LaAcN2 [Cm, #8] by ML-DFT-r2SCAN => highest phonon frequency 491 cm-1
BaCuO3 [Pnma, #62] by ML-DFT-r2SCAN => highest phonon frequency 699 cm-1
AlCuAgTe3PS [P-1, #2] by ML-DFT-r2SCAN => highest phonon frequency 467 cm-1
LiWO3 [P1, #1] by ML-r²SCAN+U => highest phonon frequency 865 cm-1
SrHo2Al2O7 [I4/mmm, #139] by ML-DFT-r2SCAN => highest phonon frequency 840 cm-1
In2S5 [I4/m, #87] by ML-r²SCAN+rVV10 => highest phonon frequency 408 cm-1
NiRh2IrO6 [R3] by ML-DFT-r2SCAN => highest phonon frequency 648 cm-1
BaS2O5 [P21/c] by ML-DFT-r2SCAN => highest phonon frequency 1175 cm-1
Y3Mg6Ag3Te4S8 [Amm2, #38] by ML-DFT-r2SCAN => highest phonon frequency 392 cm-1
BaPd2 [P6/mmm, #191] by ML-DFT-r2SCAN => highest phonon frequency 170 cm-1
Sr5Ga4TeO14 [P4/mnc, #128] by ML-DFT-r2SCAN => highest phonon frequency 817 cm-1
SrNiZnF6 [P1] by ML-r²SCAN+U => highest phonon frequency 518 cm-1
Mg2FeAsO6 [R3, #146] by ML-r²SCAN+U => highest phonon frequency 745 cm-1
YCo3O6 [C2/c] by ML-DFT-r2SCAN => highest phonon frequency 730 cm-1
CaLaCrTiO6 [P21, #4] by ML-r²SCAN+U => highest phonon frequency 792 cm-1
NiPd3Se4 [P42/m] by ML-DFT-r2SCAN => highest phonon frequency 286 cm-1
AgSnAs [C2] by ML-DFT-r2SCAN => highest phonon frequency 223 cm-1
strontium diselenite (SrSe2O5) [Pbcn, #60] by ML-DFT-r2SCAN => highest phonon frequency 907 cm-1
Ba2YTlS5 [Cmc21, #36] by ML-r²SCAN+rVV10 => highest phonon frequency 339 cm-1
PbTi(PO4)2 [C2/c, #15] by ML-DFT-r2SCAN => highest phonon frequency 1213 cm-1
CaMnB2O5 [P-1, #2] by ML-r²SCAN+U => highest phonon frequency 1496 cm-1
Ti2Nb3C [P-1, #2] by ML-DFT-r2SCAN => highest phonon frequency 601 cm-1
BiCl3 [P-31m] by ML-r²SCAN+rVV10 => highest phonon frequency 258 cm-1
AgCa2AlS4 [I-42m, #121] by ML-DFT-r2SCAN => highest phonon frequency 480 cm-1
YMnInS3 [Pnma] by ML-DFT-r2SCAN => highest phonon frequency 345 cm-1
BaBiO2I [Cmcm, #63] by ML-DFT-r2SCAN => highest phonon frequency 547 cm-1
ErHF [R-3m, #166] by ML-r²SCAN+rVV10 => highest phonon frequency 1427 cm-1
AgAuS4 [P2/c, #13] by ML-DFT-r2SCAN => highest phonon frequency 463 cm-1
In2Te5 [Cc] by ML-r²SCAN+rVV10 => highest phonon frequency 196 cm-1
CaH2Te4O12 [P21/c, #14] by ML-DFT-r2SCAN => highest phonon frequency 3253 cm-1
RbNd2CuS4 [Cmcm, #63] by ML-DFT-r2SCAN => highest phonon frequency 327 cm-1
BGaP2 [P-4m2] by ML-DFT-r2SCAN => highest phonon frequency 727 cm-1